The (10-11) facet of Hf2Zr4Cr2Fe9Mo in No. 146 was studied in ML-RPBE, where its adsorption energy of atomic hydrogen at the GGA-RPBE level equals -0.79 eV.
Within ML-BEEF-vdW, on RPBE's structures, the (001) surface of S5Pd3 in Pmm2 is found to have an adsorption energy ΔE_S calculated with the BEEF-vdW functional of 0.82 eV.
Within an ML model of the study of adsorption in HSE06+D4 (starting from r2SCAN+rVV10's structures), the (111) facet of TaCrC in No. 18 is found to have a ΔE_O* (HSE06+D4) of -2.71 eV.
The (10-14) facet of Sc2GeTe in No. 166 was studied in an ML model of the study of adsorption in HSE06+D4 (starting from r2SCAN+rVV10's structures), where its ΔE_H* (HSE06+D4) equals -0.01 eV.
The (001) facet of Ta2V2N3 in No. 12 was studied in ML-r²SCAN, where its energy of hydrogen adsorption with the regularized-restored SCAN (r²SCAN) functional equals -0.90 eV.
The (10-11) surface of Ta4NbC5 in P63/mmc was studied in ML-r²SCAN, where its energy of sulfur adsorption with the regularized-restored SCAN (r²SCAN) functional equals -2.90 eV.
Within ML-BEEF-vdW, on RPBE's structures, the (131) facet of RuIr5 in No. 65 is found to have an adsorption energy ΔE_H calculated with the BEEF-vdW functional of -0.38 eV.
The (001) facet of TaPd3Te in No. 38 was studied in ML-RPBE, where its adsorption energy of atomic oxygen at the GGA-RPBE level equals 1.83 eV.